| Formula | Space group | Method | Vibrational free energy F_vib at T = 600 K [meV atom⁻¹] |
|---|---|---|---|
| SrAl2S4 (strontium thioaluminate) | Cccm | ML-r²SCAN+rVV10 | -104 |
| AgFSeSr | P4/nmm | ML-DFT-r2SCAN | -191 |
| AlFe2GeSi | P4/nmm | ML-DFT-r2SCAN | -88 |
| Li2CuO2 (lithium cuprate) | Immm | ML-DFT-r2SCAN | -20 |
| Ba2F2O2Zn | I4/mmm | ML-DFT-r2SCAN | -131 |
| GaO9Ta3 | Pnma | ML-DFT-r2SCAN | -42 |
| BO3TeTiV4 | Pnma | ML-r²SCAN+rVV10 | -55 |
| FeK4O6Pt | C2 | ML-r²SCAN+U | -90 |
| Cd2BiPd6O12 | Pmmm | ML-DFT-r2SCAN | -63 |
| Ag2Cr3F15Y | P2_1 | ML-r²SCAN+U | -94 |
| CoOF (cobalt oxyfluoride) | Pmn2_1 | ML-r²SCAN+U | -43 |
| CsGe7O37Y15 | P-1 | ML-DFT-r2SCAN | -51 |
| In3Sn3Te4S4 | P-6m2 | ML-r²SCAN+rVV10 | -211 |
| F6OZn4 | P6_3mc | ML-DFT-r2SCAN | -89 |
| diopside-type CaGe2MgO6 | - | ML-r²SCAN+U | -30 |
| BH20NSi24 | I-42m | ML-r²SCAN+rVV10 | 57 |
| CaO12Os2Y2Zn3 | P-1 | ML-DFT-r2SCAN | -59 |
| ordered RbNa0.5Li0.5H3 | P-3m1 | ML-DFT-r2SCAN | -11 |
| Bi2F5In3O5 | P-1 | ML-DFT-r2SCAN | -95 |
| S5Se3Sr2Zn4Zr | C2/m | ML-r²SCAN+rVV10 | -164 |
| O5Y2Zr | C2/c | ML-DFT-r2SCAN | -56 |
| SSe2Y2 | R3m | ML-r²SCAN+rVV10 | -170 |
| Li4Be3(AsO4)3Br | P-1 | ML-DFT-r2SCAN | -7 |
| CaZnGe2N4 | I-4 | ML-DFT-r2SCAN | -33 |